Calculated results with some random noise added

formula; space group; case; theory; remark; result
alpha-quartz SiO2; P3_221; C replacing O complexed with N replacing O; approximate HSE06; C_O–N_O(-3) may not be converged; binding energy of the complex (C(O)[−2] + N(O)[−1] → (C(O)-N(O))[−3], > 0 is attractive) -1.04 eV
bixbyite In2O3; Ia-3; Ti replacing In complexed with Zn replacing In; approximate HSE06; -; transition level ε(+1/0) measured from the VBM 1.06 eV
monoclinic HfO2; -; Sc replacing Hf complexed with the Li interstitial; approximate HSE06; -; transition level ε(+1/0) measured down from the CBM 5.68 eV
AlN; P63mc; O migration by the vacancy mechanism, wurtzite, on N's site, paired with a vacancy of N, charge +2; approximate HSE06; The guest and the vacancy have formal charges of one sign, so they may repel, and be kept together only by the definition; migration energy in the (0 0 1) plane 4.69 eV
zinc-blende InP; F-43m; Zn on In's site next to a vacancy of P; approximate HSE06; -; binding energy of the complex (neutral pair from neutral constituents, > 0 is attractive) 1.65 eV
cubic CdTe; F-43m; interstitial H diffusion, zinc-blende, q = +1; approximate r²SCAN; -; migration barrier for 3D diffusion 0.33 eV
zinc-blende SiGe; -; Ge vacancy complexed with the H interstitial, ordered alloy structure; approximate HSE06; "v_Ge–H_i(-2) can rearrange into a lower defect; v_Ge–H_i(-3) can rearrange into a lower defect; at or just beyond a band edge in HSE06"; transition level ε(−2/−3) measured from the VBM 0.96 eV
CaF2; Fm-3m; Cu migration by the interstitial mechanism, fluorite-type, charge +1; approximate HSE06; -; migration barrier for 3D diffusion 2.24 eV
diamond cubic Si; -; substitutional Au complexed with the Mn interstitial; approximate HSE06; "Au_Si–Mn_i(+2) may not be converged; at or just beyond a band edge in HSE06"; transition level ε(+2/+1) measured from the VBM 0.17 eV
wurtzite GaN; P63mc; C on Ga's site next to F on N's site; approximate HSE06; "the host may rearrange around C_Ga–F_N(-1); at or just beyond a band edge in HSE06"; transition level ε(0/−1) measured from the VBM 3.18 eV
hexagonal Co; P6_3/mmc; V(Co)-mediated Mg(Co) diffusion, hcp; approximate r²SCAN; -; migration barrier for 3D diffusion 1.41 eV
beta-Si3N4; P63/m; Si on N's site next to a vacancy of N; approximate HSE06; -; binding energy of the complex (Si(N)[−1] + V(N)[−2] → (Si(N)-V(N))[−3], > 0 is attractive) 1.09 eV
cubic Sc2O3; Ia-3; Al replacing Sc complexed with Zr replacing Sc; approximate HSE06; -; binding energy of the complex (Al(Sc)[0] + Zr(Sc)[0] → (Al(Sc)-Zr(Sc))[0], > 0 is attractive) 0.3 eV
rhombohedral Al2O3; R-3c; interstitial C diffusion, corundum, q = +4; approximate r²SCAN; r2SCAN's barrier changed by +0.65 eV from the smaller supercell to the larger, so it may not be converged in the cell's size; migration barrier for 3D diffusion 4.23 eV
β-Ga2O3; -; C replacing O complexed with Ge replacing Ga; approximate HSE06; "C_O–Ge_Ga(+5) may not be converged; the host may rearrange around C_O–Ge_Ga(+5)"; binding energy of the complex (C(O)[+4] + Ge(Ga)[+1] → (C(O)-Ge(Ga))[+5], > 0 is attractive) -1.67 eV
diamond (C); -; substitutional Ge complexed with substitutional S; approximate HSE06; -; transition level ε(+1/0) measured from the VBM 3.03 eV